* Cs32Mn7NpO32 (P1): ML-r2SCAN+U shear modulus G 10.2 GPa
* palladium monogermanide (PdGe) (P2/m): ML-r²SCAN shear modulus G 49.0 GPa
* La8ZnIn3 (Cmc21): ML-r²SCAN shear modulus G 16.3 GPa
* K2HfSe3 (C2/m): ML-r2SCAN+rVV10 shear modulus G 22.6 GPa
* Cu9Ag2Sb5Se14 (P-1): ML-r2SCAN+rVV10 shear modulus G 19.2 GPa
* CrCSeO3F3 (P21/c): ML-r2SCAN+rVV10 shear modulus G 17.4 GPa
* CuGe4Te5 (R-3m): ML-r2SCAN+rVV10 shear modulus G 27.5 GPa
* Mg3Ga2O4 (R-3m): ML-r²SCAN shear modulus G 78 GPa
* silver indium diselenide (AgInSe2) (R3m): ML-r2SCAN+rVV10 shear modulus G 10.8 GPa
* Ti10Cd7SbAs6 (Fm-3m): ML-r²SCAN shear modulus G 39.3 GPa
* ZnLu(PTe4)2 (P21/m): ML-r2SCAN+U shear modulus G 8.4 GPa
* BaS2O5 (P-1): ML-r²SCAN shear modulus G 14.3 GPa
* Zr5ZnGe3 (P63/mcm): ML-r²SCAN shear modulus G 81 GPa
* Ni3RhS6 (R3): ML-r²SCAN shear modulus G 59 GPa
* Na3PSe3S (R3c): ML-r²SCAN shear modulus G 8.2 GPa
* ZrCo3 (P63/mmc): ML-r²SCAN shear modulus G 51 GPa